Estimated by a model fitted to DFT

fcc Co(111) on top of MoN(11-20) by ML-r2SCAN+rVV10 => work of separation per unit area 3.58 J/m²
BaZnO2(01-12) on top of GaSb(100) by ML-r2SCAN+rVV10 => work of separation per unit area 1.21 J/m²
Sr2TiO4(001) on top of AgScSe2(10-14) by ML-r2SCAN+rVV10 => work of separation per unit area 0.86 J/m²
α-W(110) on top of V3B2(100) by ML-r2SCAN+rVV10 => work of separation per unit area 5.95 J/m²